Neural-network predictions.

compound  symmetry  method  interband ε_2 at 1 eV
Ti₆ZnPd₅  Cmmm  ML-r²SCAN  37.7
La₃PdGa₃Sn₂  P6̄2m  ML-r²SCAN  28.6
Sc₃Co₇B₂  R3̄m  ML-r²SCAN  52.3
BaYPt  P4/nmm  ML-r²SCAN  16.0
ScCo₂Pt  Pm  ML-r²SCAN  33.8
Ca₆Fe₃Sn₉Sb₈Rh₄  P4̄m2  ML-r²SCAN  26.4
AlV₈Co₈Ni₇Rh₈  R3̄m  ML-r²SCAN  58
Fe₄Ir₂GaGe  P4̄m2  ML-r²SCAN  17.1
Tm3Si3Pt7Au5  P-62m  ML-r²SCAN  35.3
Mg₈Cu₂Au  C2/m  ML-r²SCAN  40.2
ScAu₂Rh  P4/mmm  ML-r²SCAN  23.6
Ca2Ir2In  Immm  ML-r²SCAN  19.4